ML-DFT-r2SCAN gives the Nb3In/GaN (000-1) interface an energy per unit interface area of 0.27 J m-2.

ML-DFT-r2SCAN predicts that the AgZn/GaAs (110) interface has an energy per unit interface area of 0.81 J m-2.

ML-DFT-r2SCAN gives the MoN/Cd2SeTe (001) interface an energy per unit interface area of -2.26 J m-2.

ML-DFT-r2SCAN predicts that the ScIn3/AlGaAs2 (001) interface has an energy per unit interface area of 0.23 J m-2.

ML-DFT-r2SCAN predicts that the Hf2Ni/BeTe (110) interface has an energy per unit interface area of 0.40 J m-2.

ML-DFT-r2SCAN gives the Sc/c-BN (110) interface an energy per unit interface area of 0.25 J m-2.

ML-DFT-r2SCAN gives the Lu/4H-SiC (000-1) interface an energy per unit interface area of 0.56 J m-2.

ML-DFT-r2SCAN predicts that the PtGe2/AlP (001) interface has an energy per unit interface area of 0.77 J m-2.

ML-DFT-r2SCAN predicts that the Gd3Si5/β-Ga2O3 (001) interface has an energy per unit interface area of -2.11 J m-2.

ML-DFT-r2SCAN predicts that the Pt7Cu/α-Ga2O3 (11-20) interface has an energy per unit interface area of 2.06 J m-2.

ML-DFT-r2SCAN gives the NiGa/Ge (110) interface an energy per unit interface area of 0.81 J m-2.

ML-DFT-r2SCAN predicts that WB on 4H-SiC(0001) has an energy per unit interface area of 2.39 J m-2.

ML-DFT-r2SCAN gives the Mo3S4/GaAs (110) interface an energy per unit interface area of 0.73 J m-2.

ML-DFT-r2SCAN predicts that the LaRh3/CdTe (001) interface has an energy per unit interface area of -0.30 J m-2.

ML-DFT-r2SCAN predicts that the LaB6/ZnSe (001) interface has an energy per unit interface area of 0.48 J m-2.

ML-DFT-r2SCAN predicts that the Pd5B2/AlGaAs2 (110) interface has an energy per unit interface area of 0.48 J m-2.